| crystal | theory | remark | result |
|---|---|---|---|
| interface of InGaAs (In fraction 0.5625) with In0.875Al0.125As0.5P0.5, strained to GaAs (001) | ML-HSE06 with spin–orbit coupling | this method failed a lab check | valence band offset (In0.5625Ga0.4375As relative to In0.875Al0.125As0.5P0.5) 0.26 eV |
| a-Ta-Y-Zr-Ti-O (cation ratio Ta:Y:Zr:Ti = 55:19:15:11) | ML-r2SCAN+rVV10 | a learned potential made the glass | density (d) 6.79 g/cm^3 |
| ZrGa/CdS(000-1) interface | ML-r²SCAN | - | energy per unit interface area -0.96 J/m2 |
| bilayer SnAs2S4 | ML-r2SCAN+rVV10 | this method failed a lab check | work of separation 0.297 J/m2 |